TlKO in C2/m, at 300 K by ML-r2SCAN+rVV10 → κ_lat without phonon-isotope scattering 2.45 W/(m·K)
TiSrO3 in R3c, at 300 K by ML-DFT (r2SCAN) → κ_lat without phonon-isotope scattering 4.6 W/(m·K)